{"formula": "a-MgO–GeO2 (66 mol% MgO, 34 mol% GeO2)", "xc": "ML-r²SCAN", "remark": "a learned potential made the glass", "energy of formation [eV/atom]": -2.56}
{"formula": "rhombohedral In5Pd4Cu4(0001) surface", "sg": "R-3m, no. 166", "xc": "ML-r2SCAN+rVV10", "WF [eV]": 4.41}
{"formula": "hexagonal Zr6NiIr2Rh", "sg": "P6_3/mmc, no. 194", "xc": "ML-r²SCAN", "free-carrier plasma frequency [eV]": 2.74}
{"formula": "orthorhombic TiPt5Al(130) surface", "sg": "Cmcm, no. 63", "xc": "ML-RPBE", "O adsorption energy (RPBE) [eV]": -0.25}
{"formula": "triclinic Mg16Te8Al8BiP31(1-10) surface", "sg": "P1, no. 1", "xc": "ML-r²SCAN", "surface energy σ [J/m2]": 0.64}
{"formula": "monoclinic C6H15SbO4", "sg": "C2, no. 5", "xc": "ML-r2SCAN+rVV10", "conduction-band effective mass [m_0]": 2.9}
{"formula": "triclinic C11H16Cl2Os2OPdS", "sg": "P-1, no. 2", "xc": "ML-r2SCAN+rVV10", "estimated energy gap [eV]": 2.25}
{"formula": "tetragonal SmIr2Zn9", "sg": "P4/mmm, no. 123", "xc": "ML-r²SCAN", "free-carrier plasma frequency [eV]": 4.40}